ZnLaSr in I4mm; ML-r2SCAN; intraband plasma frequency 2.93 eV
InAg2Au6 in R-3m; ML-r2SCAN; intraband plasma frequency 6.91 eV
Sn4Al3MgBa2 in P-4m2; ML-r2SCAN; intraband plasma frequency 4.70 eV
Zn16CuCa2 in P-421m; ML-r2SCAN; intraband plasma frequency 5.32 eV
La3Mg8Nb4Bi9 in C2/c; ML-r2SCAN; intraband plasma frequency 1.58 eV
Ag3Zn in Pmmn; ML-r2SCAN; intraband plasma frequency 8.28 eV
Cu3Sb2 in Ibam; ML-r2SCAN; intraband plasma frequency 5.94 eV
Ga2GeRh2 in Cmmm; ML-r2SCAN; intraband plasma frequency 5.59 eV
Tm5Pt2 in C2/c; ML-r2SCAN; intraband plasma frequency 1.90 eV
Na2Pd3RhLa2 in P3m1; ML-r2SCAN; intraband plasma frequency 2.98 eV
Fe3AlTiZr3Ba2As4 in P-4m2; ML-r2SCAN; intraband plasma frequency 2.01 eV
Y4Zn3 in I4/mmm; ML-r2SCAN; intraband plasma frequency 2.86 eV
Sn3Al4Ti in P4/mmm; ML-r2SCAN; intraband plasma frequency 5.89 eV
SrZrSi in P-6m2; ML-r2SCAN; intraband plasma frequency 1.83 eV
IrCoFe6 in R-3m; ML-r2SCAN; intraband plasma frequency 5.12 eV
Zn2Rh3Co in P4/mmm; ML-r2SCAN, from the Fermi surface; average Drude plasma frequency 5.51 eV